Machine-learning estimates, not calculations

| Formula | Space group | Case | Functional | Result |
|---|---|---|---|---|
| diamond (carbon) | - | complex of an As substitutional and a Sb substitutional | ML-predicted HSE06 | pair binding energy ((As(C)–Sb(C))[+] from As(C)[0] + Sb(C)[+], positive if bound) -1.84 eV |
| aluminum nitride (AlN) | - | complex of substitutional W on the Al site and an Al interstitial | ML-HSE06 | pair binding energy ((W(Al)–Al(i))[4+] from W(Al)[+] + Al(i)[3+], positive if bound) -0.82 eV |
| bixbyite In2O3 | Ia-3 | interstitial Cr next to interstitial H | estimated HSE06 | pair binding energy (neutral defects, positive if bound) 0.4 eV |
| h-boron nitride | P63/mmc | complex of substitutional Sc on the B site and a vacancy on the N sublattice | ML-estimated HSE06 | pair binding energy ((Sc(B)–V(N))[+] from Sc(B)[0] + V(N)[+], positive if bound) 2.86 eV |
| anatase titanium dioxide | I41/amd | complex of substitutional In on the Ti site and an interstitial vanadium atom | ML-estimated HSE06 | pair binding energy ((In(Ti)–vanadium(i))[3+] from In(Ti)[0] + vanadium(i)[3+], positive if bound) 0.22 eV |
| monoclinic HfO2 | P21/c | P on O's site next to interstitial K | surrogate HSE06 | pair binding energy ((P(O)–K(i))[6+] from P(O)[5+] + K(i)[+], positive if bound) -0.67 eV |
| alpha-quartz silica | - | complex of substitutional S on the O site and an interstitial Be atom | ML-predicted HSE06 | pair binding energy (Fermi level at the conduction band minimum, positive if bound) 0.35 eV |
| zinc-blende CdTe | F-43m | As on Te's site next to P on Cd's site | ML-HSE06 | pair binding energy (Fermi level in the middle of the gap, positive if bound) 0.68 eV |